Estimated by a model fitted to DFT

Calculations on a dizirconium silicide (001) (I4/mcm)/ThRh₃ (100) (Pm3̄m) junction with estimated r2SCAN+rVV10 yield a W_sep of 6.1 J/m².
With estimated r2SCAN+rVV10, we obtain for R-3c AlF3(10-14) on Pbcn AlTaO4(010) a W_sep of 1.4 J/m².